# Estimates from a network trained on simulations for possibly hypothetical materials

With ML-r2SCAN+rVV10, we obtain for triclinic TlMoPS5 in P-1 an electron band mass of 2.2 m0.

Calculations on F14H8I2N4 in P21/c with ML-r2SCAN+rVV10 yield an electron band mass of 5 m0.

Calculations on rhombohedral Y7H2O7F5 in R3 with ML-r2SCAN yield an electron band mass of 2.8 m0.

Calculations on monoclinic H21C13S2N4O4 in P2_1/c with ML-r2SCAN+rVV10 yield an electron band mass of 11 m0.